Cs2Si [C2/c] | ML-r²SCAN | Drude plasma frequency calculated with r2SCAN 1.48 eV
Ca(111) on NaCl(001) (rock salt structure) | ML-r²SCAN+rVV10 (remark: this method failed a lab check) | reversible work per unit area to separate the interface into two free surfaces 0.25 J/m²
Hg2W3MoSe6S2 [P-3m1] | ML-r²SCAN+rVV10 | effective mass (holes) 0.75 mₑ
hafnium germanate [P2/c], titanium dopant on a hafnium site, optimal growth conditions for forming the defect | ML-r²SCAN with HSE06 band edges (remark: further charges may be stable) | formation energy (EF = Eg/2) 1.10 eV
amorphous Sn71In13Co8Ca8 oxide | ML-r²SCAN+rVV10 (remark: a learned potential made the glass) | formation energy E_f -1.85 eV atom⁻¹
amorphous Co-W (6 at.% W, balance Co) | ML-r²SCAN (remark: a learned potential made the glass; the modulus is about 15% above a fully relaxed glass's) | modulus of elasticity in tension 168 GPa
Rb2AgBr3 [Pnma], (013) surface | ML-r²SCAN | valence band maximum below the vacuum level 5.37 eV
Ca3Ni2Ge3 [Cmcm] | ML-r²SCAN | elastic shear modulus 37.5 GPa
amorphous As39S43Te18 | ML-r²SCAN with HSE06's shift (remark: a learned potential made the glass; this method failed a lab check) | estimated E_Tauc 1.29 eV
bismuth telluride [R-3m], oxygen dopant on a tellurium site | ML-HSE (remark: further charges may be stable) | (0/−1) level relative to the valence band maximum 0.95 eV
BOYS [R-3], (11-20) slab | an ML model of the study of adsorption in HSE06+D4 (starting from r²SCAN's structures) | ΔE_ads of F (HSE06-D4) 0.29 eV
Na3V3CuNiSe8 [Fd-3m] | ML-r²SCAN | bulk elastic modulus 59 GPa
V12Ga3Ge [Pmmm] | ML-r²SCAN | ρ(300 K) 164 μΩ·cm
MnPd2Ag [I4/mmm], palladium hopping between interstitial positions, path: the easiest | ML-r²SCAN on a learned potential's paths | migration energy barrier 0.30 eV
CaNi3Si2 [P6/mmm] | ML-r²SCAN+rVV10 | estimated band gap Eg 0.00 eV
crystalline Ta3WN4 on amorphous HfO2 | ML-r²SCAN (remark: a learned potential made the glass) | work per unit area to separate the interface without relaxation 1.31 J/m²